Estimates for ideal, clean interfaces

Compound & Theory & Remark & Work of separation [J/m²] \\
\hline
hexagonal Mg(0001)/cubic ZrIr$_{3}$(100) junction & estimated r2SCAN+rVV10 & - & 4.09 \\
Pd(001)/W-terminated tungsten carbide-structured WC(0001) & estimated r2SCAN+rVV10 & this method has passed no lab check, and failed one on pairs that react & 5.46 \\